Estimates for ideal, clean interfaces

compound, functional, remark, interface separation energy [J/m2]
film of TiC(100) on Pt(111), estimated r²SCAN+rVV10, -, 3.64
film of WSe2(0001) on SrIn2O4(100), estimated r²SCAN+rVV10, -, 0.42
R-3m RbHoS2(0001) on I222 Ag2BaSnS4(010), estimated r²SCAN+rVV10, -, 0.28
film of Ni3Sn4(001) on Sr2SnS4(010), estimated r²SCAN+rVV10, this method failed a lab check: work of separation, 0.6
film of GaAs(100) on MgBe2N2(0001), estimated r²SCAN+rVV10, -, 0.62
R3m GeTe(11-20) on C2221 Y3TaO7(100), estimated r²SCAN+rVV10, -, 0.73
film of IrO2(110) on Sc4C3(100), estimated r²SCAN+rVV10, this method failed a lab check: work of separation, 4.56
Pm-3m LuPd(100) on P42/mnm ZnSb2O6(100), estimated r²SCAN+rVV10, this method failed a lab check: work of separation, 4.76
film of Li(110) on MgB7(011), estimated r²SCAN+rVV10, this method failed a lab check: work of separation, 2.58
Pm-3m TmAu(111) on R-3m CaCN2(11-20), estimated r²SCAN+rVV10, this method failed a lab check: work of separation, 1.13
film of SrSn(111) on WP2(010), estimated r²SCAN+rVV10, -, 1.32
film of TiGa3(101) on Zr5Al3C(10-10), estimated r²SCAN+rVV10, -, 3.13
film of Ta2Te3(20-1) on PdCoO2(01-12), estimated r²SCAN+rVV10, -, 0.65
film of InPO4(011) on rhombohedral Ga2O3(01-12), estimated r²SCAN+rVV10, -, 1.32
film of YB2(10-11) on rhombohedral Al2O3(0001), estimated r²SCAN+rVV10, this method failed a lab check: work of separation, 1.87
P4/mbm Ta3B2(110) on P6/mmm ZrB2(10-11), estimated r²SCAN+rVV10, -, 4.92
film of Ti2AlN(0001) on RbI(110), estimated r²SCAN+rVV10, this method failed a lab check: work of separation, 0.55
P4/nmm WO3(001) on Fd-3m La2Sn2O7(100), estimated r²SCAN+rVV10, -, 1.19
I4/mmm HfH2(101) on Fm-3m Cu(110), estimated r²SCAN+rVV10, -, 2.57
film of PtGe(001) on Mo2N(001), estimated r²SCAN+rVV10, -, 2.49
film of PbI2(0001) on SrZnF4(001), estimated r²SCAN+rVV10, -, 0.23
Fm-3m CaF2(111) on Pnma SrZnO2(001), estimated r²SCAN+rVV10, -, 1.38
Pnma Cr3C(011) on P63mc AlN(10-10), estimated r²SCAN+rVV10, this method failed a lab check: work of separation, 3.34
film of Lu(0001) on PtSi(100), estimated r²SCAN+rVV10, -, 4.33